Task: estimate the ML-DFT (r2SCAN) result for the (11-20) surface of BaVGa (space group P-3m1).
Answer: electron work function 2.8 eV

Task: estimate the ML-DFT (r2SCAN) result for ZrTa2Zn (space group P42/n).
Answer: incompressibility 146 GPa

Task: estimate the ML-DFT (r2SCAN) result for the (20-21) surface of RhIr (space group P63/mmc).
Answer: electron work function 5.3 eV

Q: What does ML-DFT (r2SCAN) give for SiO2/HfO2 (amorphous, oxide dipole layer with V/Cs = 75/25) (remark: a learned potential made the glass; this method failed a lab check; the HfO2 is largely crystalline)?
A: The ΔV_th is -0.88 V.

Task: estimate the ML-DFT (r2SCAN) result for AlReCo (space group Imma).
Answer: incompressibility 224 GPa

Task: estimate the ML-r²SCAN+rVV10 result for amorphous titanium aluminum tantalum oxide (Al/(Ti+Al+Ta) = 0.13, Ta/(Ti+Al+Ta) = 0.06) (remark: a learned potential made the glass).
Answer: Young's modulus (Y) 126 GPa

Task: estimate the ML-DFT (r2SCAN) result for Ag2GaBO4 (space group P21/c).
Answer: estimated E_g 1.1 eV

Task: estimate the ML-r²SCAN+rVV10 result for the (2 0 1) surface of Rb7Er6IrS14 (space group Pc) (remark: 4f levels left out).
Answer: E_vac − E_VBM 3.6 eV